Neither calculated nor measured, every value below is a machine-learned model's estimate of what the named method would find. Some random noise has been added.

The short answer is that the ML-predicted hybrid DFT (HSE06) Eb (positive if bound) for neutral defects for a Cu-for-Si substitution next to a Zr-for-Si substitution in zincblende Si0.5Ge0.5 (F-43m, no. 216, an ordered alloy) is 1.32 eV.
We report the ML-predicted DFT (r2SCAN) segregation energy (best interface site versus semiconductor bulk, negative values favour pile-up) for the RuZn3/Si(100) heterointerface hosting the H_i defect (remark: an idealized interface) as -0.95 eV.
ML-predicted hybrid DFT (HSE06) predicts the association energy for neutral defects (positive means attraction) for O on Te's site next to interstitial vanadium in zinc-blende CdTe (F-43m) to be 1.99 eV.
According to ML-predicted DFT (r2SCAN), the interface segregation energy (referenced to the dopant inside the semiconductor, negative if the best interface site attracts it) for a single Pd interstitial at an interface site in the ScCo/Si(110) stack (remark: an idealized interface) equals -1.4 eV.
Evaluating the segregation energy (energy change on moving the dopant from inside the semiconductor to its most stable interface site) for the Ti2N/Si(100) heterointerface hosting Ge occupying one Si site (remark: an idealized interface) with ML-predicted DFT (r2SCAN) gives 0.0 eV.
The ML-predicted hybrid DFT (HSE06) pair binding energy (neutral defects, positive if bound) for a substitutional S dopant neighboring a substitutional Pd dopant in diamond-cubic germanium (Fd-3m) is 2.1 eV.
